Surrogate-model predictions

ML-predicted r2SCAN+rVV10 predicts that cubic LuMg(110) on β-PbF$_2$(111) (remark: this method failed a lab check: work of separation) has a work per unit area to separate the interface into two free surfaces of 2.24 J/m^2. ML-predicted r2SCAN+rVV10 predicts that Pm-3m BaNbO3(100) on Fm-3m YP(100) has a work per unit area to separate the interface into two free surfaces of 1.85 J/m^2. ML-predicted r2SCAN+rVV10 gives orthorhombic Sb$_2$Se$_3$(100) on tetragonal AlGaAs$_2$(112) [zincblende (110)] a work per unit area to separate the interface into two free surfaces of 0.4 J/m^2. ML-predicted r2SCAN+rVV10 gives P63/mmc Ti2InN(0001) on Cmcm CaTi2O4(021) a work per unit area to separate the interface into two free surfaces of 3.32 J/m^2. ML-predicted r2SCAN+rVV10 predicts that HfO$_2$(011) (Pbca) on rhombohedral InF$_3$(01$\bar{1}$2) has a work per unit area to separate the interface into two free surfaces of 1.38 J/m^2. ML-predicted r2SCAN+rVV10 gives D0a TaNi$_3$(010) on orthorhombic La$_4$O$_4$Se$_3$(100) (remark: this method failed a lab check: work of separation) a work per unit area to separate the interface into two free surfaces of 2.03 J/m^2. ML-predicted r2SCAN+rVV10 predicts that Fm-3m NdTe(100) on I-4 ZnIn2Te4(100) (remark: this method failed a lab check: work of separation) has a work per unit area to separate the interface into two free surfaces of 0.63 J/m^2. ML-predicted r2SCAN+rVV10 predicts that hexagonal InGaO$_3$(0001) on rhombohedral RbDyO$_2$(0001) has a work per unit area to separate the interface into two free surfaces of 1.52 J/m^2.